Machine-learning estimates, not calculations

{"formula": "FeAl3Si2(001) grown on cubic CdSe(110)", "xc": "estimated r2SCAN+rVV10", "remark": "this method failed a lab check: work of separation", "work of separation [J/m²]": 1.26}
{"formula": "P6422 TaSi2(0001) on P6/mmm LaZn5(0001)", "xc": "estimated r2SCAN+rVV10", "work of separation [J/m²]": 3.04}
{"formula": "Gd2BiO2(001) grown on FePt(001)", "xc": "estimated r2SCAN+rVV10", "work of separation [J/m²]": 3.49}
{"formula": "FeNi(001) grown on Y4C5(100)", "xc": "estimated r2SCAN+rVV10", "work of separation [J/m²]": 1.76}
{"formula": "BaCl2(001) grown on SrIn2O4(001)", "xc": "estimated r2SCAN+rVV10", "work of separation [J/m²]": 0.73}
{"formula": "PtSn(10-10) grown on Ni3S2(10-11)", "xc": "estimated r2SCAN+rVV10", "work of separation [J/m²]": 1.21}
{"formula": "Ga(100) grown on AlB2-type YSi2(10-11)", "xc": "estimated r2SCAN+rVV10", "work of separation [J/m²]": 1.3}
{"formula": "NbTe4(110) grown on NbAu2(10-10)", "xc": "estimated r2SCAN+rVV10", "work of separation [J/m²]": 2.41}
{"formula": "LaPb3(100) grown on RuAl(111)", "xc": "estimated r2SCAN+rVV10", "work of separation [J/m²]": 3.18}
{"formula": "CoSi(110) grown on BeO(10-10)", "xc": "estimated r2SCAN+rVV10", "remark": "this method failed a lab check: work of separation", "work of separation [J/m²]": 0.9}
{"formula": "Rh2P(110) grown on GaSb(110)", "xc": "estimated r2SCAN+rVV10", "remark": "this method failed a lab check: work of separation", "work of separation [J/m²]": 1.86}
{"formula": "cubic La(110) grown on Gd2BiO2(101)", "xc": "estimated r2SCAN+rVV10", "work of separation [J/m²]": 2.25}
{"formula": "W(110) on SrMoO4(001) (scheelite structure)", "xc": "estimated r2SCAN+rVV10", "remark": "this method failed a lab check: a work of adhesion's change between two substrates", "work of separation [J/m²]": 1.63}
{"formula": "MgAg(100) grown on TiW(100) [bcc (100)]", "xc": "estimated r2SCAN+rVV10", "work of separation [J/m²]": 3.26}
{"formula": "Immm V3B4(001) on Imma BaAg2(112)", "xc": "estimated r2SCAN+rVV10", "work of separation [J/m²]": 2.11}
{"formula": "NbSi2(0001) grown on InAs(111)A", "xc": "estimated r2SCAN+rVV10", "remark": "this method failed a lab check: work of separation", "work of separation [J/m²]": 1.69}
{"formula": "Pd(111) on YPO4(100) (zircon structure)", "xc": "estimated r2SCAN+rVV10", "remark": "this method failed a lab check: a work of adhesion's change between two substrates", "work of separation [J/m²]": 0.84}
{"formula": "rhombohedral Al2O3(0001) grown on Na3P(0001)", "xc": "estimated r2SCAN+rVV10", "work of separation [J/m²]": 2.15}
{"formula": "Pnma SrGd2O4(100) on R-3 CrGeTe3(0001)", "xc": "estimated r2SCAN+rVV10", "work of separation [J/m²]": 0.42}
{"formula": "VN(100) grown on VH2(111)", "xc": "estimated r2SCAN+rVV10", "work of separation [J/m²]": 1.86}
{"formula": "HoMg(100) grown on AlAs(110)", "xc": "estimated r2SCAN+rVV10", "remark": "this method failed a lab check: work of separation", "work of separation [J/m²]": 2.18}
{"formula": "Fd-3m Bi2Ir2O7(111) on P-421m BaSe3(100)", "xc": "estimated r2SCAN+rVV10", "remark": "this method failed a lab check: work of separation", "work of separation [J/m²]": 1.07}
{"formula": "Pt(111) on Li3PO4(010) (lithiophosphate structure)", "xc": "estimated r2SCAN+rVV10", "remark": "this method failed a lab check: a work of adhesion's change between two substrates", "work of separation [J/m²]": 0.75}
{"formula": "IrF3(0001) grown on As2Te3(001)", "xc": "estimated r2SCAN+rVV10", "work of separation [J/m²]": 1.36}
{"formula": "TiGe2(111) grown on Pt2Ge(10-10)", "xc": "estimated r2SCAN+rVV10", "work of separation [J/m²]": 2.68}
{"formula": "Al(001) on VC(110) (rock salt structure)", "xc": "estimated r2SCAN+rVV10", "remark": "this method has passed no lab check, and failed one on pairs that react", "work of separation [J/m²]": 3.65}
{"formula": "Mg(10-11) grown on Ti2GaC(0001)", "xc": "estimated r2SCAN+rVV10", "work of separation [J/m²]": 2.67}
{"formula": "Ta2B(001) grown on Li(110)", "xc": "estimated r2SCAN+rVV10", "work of separation [J/m²]": 2.3}
{"formula": "WC(10-10) grown on TaNi3(010)", "xc": "estimated r2SCAN+rVV10", "work of separation [J/m²]": 4.84}
{"formula": "CuAu(101) on ZrN(001) (rock salt structure)", "xc": "estimated r2SCAN+rVV10", "remark": "this method has passed no lab check, and failed one on pairs that react", "work of separation [J/m²]": 2.34}
{"formula": "Al3Sc(111) on Ti-terminated Ti3AlC2(0001) (312 MAX structure)", "xc": "estimated r2SCAN+rVV10", "remark": "this method has passed no lab check, and failed one on pairs that react", "work of separation [J/m²]": 3.59}
{"formula": "BaNb4O6(100) grown on ScAl3(110)", "xc": "estimated r2SCAN+rVV10", "work of separation [J/m²]": 2.26}